# ML estimates for known or invented materials (not calculations)

- cadmium tetraphosphide [P21/c, monoclinic], tellurium at the phosphorus position, in the growth that favours it most: ML-r2SCAN with HSE06 band edges (remark: further charges may be stable) ΔHf (EF = E_VBM + Eg/2) 1.40 eV
- BaSr2O3 [Immm, orthorhombic], lanthanum at the strontium position, in the growth that favours it most: ML-r2SCAN with HSE06 band edges (remark: further charges may be stable) ΔHf (EF = E_VBM + Eg/2) -1.54 eV
- Ba2Zr7O16 [R-3], interstitial H, in the growth that favours it most: ML-r2SCAN with HSE06 band edges (remark: further charges may be stable) ΔHf (EF = E_VBM + Eg/2) 0.69 eV
- Zn4Zr3TiO12 [P-1, triclinic], vacant zirconium site, in the growth that favours it most: ML-r2SCAN with HSE06 band edges (remark: further charges may be stable) ΔHf (EF = E_VBM + Eg/2) 2.92 eV
- YSc3Se6 [P21/m, monoclinic], nickel at the scandium position, in the growth that favours it most: ML-r2SCAN with HSE06 band edges (remark: further charges may be stable) ΔHf (EF = E_VBM + Eg/2) 0.76 eV
- In2AlF9 [P321], F vacancy, in the growth that favours it most: ML-r2SCAN with HSE06 band edges (remark: further charges may be stable) ΔHf (EF = E_VBM + Eg/2) -0.33 eV
- Sr5Pt2O9 [P321], F on O's site, in the growth that favours it most: ML-r2SCAN with HSE06 band edges (remark: further charges may be stable) ΔHf (EF = E_VBM + Eg/2) 1.63 eV
- Ba2SbF7 [P21/c], F on Sb's site, in the growth that favours it most: ML-r2SCAN with HSE06 band edges (remark: further charges may be stable) ΔHf (EF = E_VBM + Eg/2) 0.95 eV
- Bi4Nb2O11 [P-1, triclinic], chlorine at the oxygen position, in the growth that favours it most: ML-r2SCAN with HSE06 band edges (remark: further charges may be stable) ΔHf (EF = E_VBM + Eg/2) 1.49 eV
- Li4WO5 [P-1, triclinic], tantalum at the tungsten position, in the growth that favours it most: ML-r2SCAN with HSE06 band edges (remark: further charges may be stable) ΔHf (EF = E_VBM + Eg/2) -0.01 eV
- chalcopyrite BeGeP2, silicon at the germanium position, in the growth that favours it most: ML-r2SCAN with HSE06 band edges (remark: further charges may be stable) ΔHf (EF = E_VBM + Eg/2) 0.10 eV
- Hg2GeO4 [Imma, orthorhombic], native mercury interstitial, in the growth that favours it most: ML-r2SCAN with HSE06 band edges (remark: further charges may be stable) ΔHf (EF = E_VBM + Eg/2) 1.05 eV
- sphene (calcium titanosilicate) [C2/c, monoclinic], vanadium at the titanium position, in the growth that favours it most: ML-r2SCAN with HSE06 band edges (remark: further charges may be stable) ΔHf (EF = E_VBM + Eg/2) -0.29 eV
- HgPbP14 [Pnma, orthorhombic], oxygen at the phosphorus position, in the growth that favours it most: ML-r2SCAN with HSE06 band edges (remark: further charges may be stable) ΔHf (EF = E_VBM + Eg/2) 1.51 eV
- ordered In0.75Al0.25P [I-42m, tetragonal], germanium at the aluminum position, in the growth that favours it most: ML-r2SCAN with HSE06 band edges (remark: further charges may be stable) ΔHf (EF = E_VBM + Eg/2) 0.16 eV
- Ga3AlP4 [P-43m], V on Al's site: an ML model of the study of a defect (r2SCAN, against HSE06's band edges) (remark: further charges may be stable) E_form (mid-gap Fermi level, growth conditions favoring the defect) 1.51 eV